# Estimates from a network trained on simulations for known or invented materials (not first-principles results)

When Sc3CoGa3Sn2 (P-62m) is calculated with ML-r²SCAN, the cohesive energy of the solid is 4.06 eV atom⁻¹.
When Tl4BaW3O12 (Im-3m, No. 229) is calculated with ML-r²SCAN, the cohesive energy of the solid is 5.47 eV atom⁻¹.
When CaPbMgWO6 (P21, No. 4) is calculated with ML-r2SCAN+rVV10, the cohesive energy of the solid is 5.85 eV atom⁻¹.
When Mn2Ti3Se8 (C2/m, No. 12) is calculated with ML-r²SCAN, the cohesive energy of the solid is 4.27 eV atom⁻¹.
When Y2ZnO4 (P63/mmc, No. 194) is calculated with ML-r²SCAN, the cohesive energy of the solid is 6.12 eV atom⁻¹.
When Tl2TaO4 (P-42m, No. 111) is calculated with ML-r2SCAN+rVV10, the cohesive energy of the solid is 5.37 eV atom⁻¹.
We ran ML-r²SCAN on Ba2VO4H (Pna21, No. 33) and found that its cohesive energy of the solid is 5.53 eV atom⁻¹.
When HfPdIn (P-62m, No. 189) is calculated with ML-r²SCAN, the cohesive energy of the solid is 4.85 eV atom⁻¹.
When BaMg9Zn3 (C2/m, No. 12) is calculated with ML-r²SCAN, the cohesive energy of the solid is 1.76 eV atom⁻¹.
We ran ML-r²SCAN on Ca2TiAlV3O12 (Cm, No. 8) and found that its cohesive energy of the solid is 6.21 eV atom⁻¹.
We ran ML-r²SCAN on MnRu2Al3 (P4/mmm, No. 123) and found that its cohesive energy of the solid is 5.07 eV atom⁻¹.
When Hf2Ti2MnN2 (R-3m, No. 166) is calculated with ML-r²SCAN, the cohesive energy of the solid is 6.24 eV atom⁻¹.
When CaScTe2 (P63/mmc) is calculated with ML-r2SCAN+rVV10, the cohesive energy of the solid is 4.43 eV atom⁻¹.
We ran ML-r²SCAN on Sr8PdGa2 (P4/mmm, No. 123) and found that its cohesive energy of the solid is 2.42 eV atom⁻¹.
We ran ML-r²SCAN on Cs2Ba4Sn3RhO14 (P1) and found that its cohesive energy of the solid is 4.72 eV atom⁻¹.
We ran ML-r2SCAN+rVV10 on In7AgSeS10 (I41md, No. 109) and found that its cohesive energy of the solid is 3.56 eV atom⁻¹.